Surrogate-model predictions

compound; method; remark; ideal work of separation (W_sep) [J m-2]
film of P6_3/mmc NiAs(10-10) on P6_3mc ZnO(11-20); surrogate r2SCAN+rVV10; this method failed a lab check: work of separation; 0.75
film of Pm-3m TiRe(100) on Pm-3m AuZn(110); surrogate r2SCAN+rVV10; -; 3.48
film of Fm-3m La(111) on Fm-3m Pt(100); surrogate r2SCAN+rVV10; -; 4.85
film of P6_3/mcm Ti5Si3(10-10) on R-3c PrAlO3(10-14); surrogate r2SCAN+rVV10; this method failed a lab check: work of separation; 2.44
film of Fd-3m LiZn(111) on F-43m AlP(111)A; surrogate r2SCAN+rVV10; this method failed a lab check: work of separation; 1.47
film of P-3m1 TiSe2(0001) on R-3m Ti8C5(0001); surrogate r2SCAN+rVV10; -; 2.95
film of Pnma ZrPtGe(101) on Pm-3m BaSnO3(100); surrogate r2SCAN+rVV10; this method failed a lab check: work of separation; 2.4
film of Fm-3m Al(110) on Pm-3n V3Sb(110); surrogate r2SCAN+rVV10; -; 4.8